Estimated by a model fitted to DFT

compound & symmetry & system & functional & binding energy (positive if they attract) (Fermi level at mid-gap) [eV] \\
\hline
HfO$_{2}$ & Pca2$_{1}$, no. 29 & $\mathrm{Mn_{Hf}}$-$\mathrm{Ta_{Hf}}$ complex & ML-estimated HSE06 hybrid DFT & 0.5 \\